A machine-learned model estimated all of the following values to approximate the stated functional; they are not calculations or measurements. Some random noise has been added.

Q: What is the ML-r2SCAN segregation energy per atom (most stable interface position minus a position inside the semiconductor) for Ga on a host lattice site at the ZrGe (FeB type)/Ge(001) interface (remark: an idealized interface)? A: -0.41 eV.
Q: What is the ML-r2SCAN dopant segregation energy (best interface site relative to the semiconductor interior, negative if the interface is preferred) for In substituting for Si at the interface between amorphous Ba0.8La0.2O1.1 and Si(001) (remark: an idealized interface; a learned potential made the glass)? A: -0.6 eV.
For a single Be atom replacing Si in the interfacial region of SrSi/SiGe(110) (remark: an idealized interface), the bulk-to-interface transfer energy (dopant energy at the best interface site minus that in the semiconductor) at the ML-r2SCAN level of theory is -1.12 eV.
The ML-r2SCAN result for the segregation energy per atom (most stable interface position minus a position inside the semiconductor) of Bi substituting for Si at the junction of V3Si (A15) and Si(110) (remark: an idealized interface) is -1.6 eV.
According to ML-r2SCAN, the energy of segregation (dopant at the optimal interface site minus dopant in the semiconductor) for As occupying one Si site at the interface of TaRu on Si(111) (remark: an idealized interface) equals -0.43 eV.
Estimated segregation energy per dopant atom for the H interstitial at the buried interface of MoAl5 (relaxed from COD 1522874)-covered Ge(111) (remark: an idealized interface) (ML-r2SCAN): about -1.0 eV.
For a system consisting of Ca5Si3 on Ge(001) with N on the Ge sublattice at the interface (remark: an idealized interface), the ML-r2SCAN solute segregation energy (energy with the dopant at its preferred interface site less that with it in the semiconductor) is about -2.1 eV.
Note that the ML-r2SCAN segregation energy (best interface site versus semiconductor bulk, negative values favour pile-up) for the Pd_i defect placed at the Ru-on-Si(110) interface (remark: an idealized interface) is -1.85 eV.
As for interstitial Au placed at the Sn-on-Si(001) interface (remark: an idealized interface), the dopant segregation energy (best interface site relative to the semiconductor interior, negative if the interface is preferred) with ML-r2SCAN comes out at -2.6 eV.
For the interface segregation energy (referenced to the dopant inside the semiconductor, negative if the best interface site attracts it) of the Ge-on-Si substitution at the interface that Si(111) forms with NbGe2 (remark: an idealized interface), ML-r2SCAN yields -0.08 eV.
